Surrogate-model predictions

A nearest-neighbor pair of interstitial iron and substitutional selenium on the oxygen sublattice in InGaZnO4 (P2/m) (an ordered alloy) was studied in estimated HSE06 (remark: shallow levels aren't counted), where its +1/0 thermodynamic level (from VBM) equals 2.87 eV. Zn on Al's site next to interstitial O in α-Al2O3 (R-3c) was studied in surrogate HSE06 (remark: shallow levels aren't counted), where its ε(0/-1) referenced to the valence band edge equals 1.93 eV. The B_N-Mo_B pair in h-BN was studied in estimated HSE06 (remark: shallow levels aren't counted), where its ε(+2/+1) referenced to the valence band edge equals 0.62 eV. A Ge_Si substitution paired with O at a C site in 3C-SiC was studied in ML-HSE06 (remark: shallow levels aren't counted), where its thermodynamic +2/+1 level above the valence band equals 1.73 eV. Within ML-HSE06, F replacing an O atom next to interstitial Cr in wurtzite ZnO (remark: shallow levels aren't counted) is found to have a ε(+3/+2) referenced to the valence band edge of 0.92 eV. Within ML-HSE06, Ba on the Ga sublattice paired with one C atom in place of a host Ga atom at nearest-neighbour distance in wurtzite GaN (remark: shallow levels aren't counted) is found to have a position of the +2/+1 level above the VBM of 0.38 eV. Within ML-predicted HSE06, Zn in place of one Si atom paired with a Zn_Si substitution in low quartz (SiO2) (remark: shallow levels aren't counted) is found to have a thermodynamic charge transition level (+1/0) from the valence band of 0.34 eV. Zr on Ga's site next to interstitial C in beta-Ga2O3 (C2/m) was studied in ML-predicted HSE06 (remark: shallow levels aren't counted), where its energy of the +2/+1 transition above the valence band top equals 2.73 eV.